| Crystal | Symmetry | Case | Method | Result |
|---|---|---|---|---|
| C4H6Br4Cu4N4 | C2/m | - | ML-r2SCAN+rVV10 | mh 5.2 m₀ |
| LiCd(SO4)F | P-1, no. 2 | - | ML-r2SCAN+U | mh 5.5 m₀ |
| NaLiCa2P2 | Fdd2, no. 43 | - | ML-HSE06 with spin-orbit coupling where it matters, averaged at 300 K, over all directions | average hole effective mass (HSE06) 0.94 m₀ |
| Sc2ZrSnO6 | R3, no. 146 | - | ML-r²SCAN | mh 2.30 m₀ |
| DyY3P8 | P4212 | - | ML-r2SCAN+rVV10 | mh 0.82 m₀ |
| AgGePH3I3 | Cc | carriers: holes | ML-HSE06 with spin-orbit coupling where it matters, averaged at 300 K, over all directions | average hole effective mass (HSE06) 0.49 m₀ |
| barium hexafluorostannate | P-1, no. 2 | - | ML-r²SCAN | mh 8.4 m₀ |
| Mg5V3O13 | P63/m, no. 176 | - | ML-r²SCAN | mh 11.2 m₀ |
| Cs2CuBr7 | I4/mmm, no. 139 | - | ML-r2SCAN+rVV10 | mh 0.84 m₀ |
| La2ScV4AsO16 | P-1 | - | ML-r²SCAN | mh 7.9 m₀ |
| CoPtGa2O6 | Cmmm, no. 65 | - | ML-r2SCAN+U | mh 3.23 m₀ |
| Ag24TaSb7S32 | Cm | - | ML-r²SCAN | mh 1.98 m₀ |
| NiSnAs4S12 | Pm-3n, no. 223 | - | ML-HSE06 with spin-orbit coupling where it matters, averaged at 300 K, over all directions | average hole effective mass (HSE06) 1.53 m₀ |
| Mn(SO4)F | I41/amd, no. 141 | - | ML-r2SCAN+U | mh 2.90 m₀ |
| Sn3SiO5 | P-6, no. 174 | - | ML-r2SCAN+rVV10 | mh 1.37 m₀ |
| Hf9Sc3Mo2N19 | Cm, no. 8 | - | ML-r²SCAN | mh 1.37 m₀ |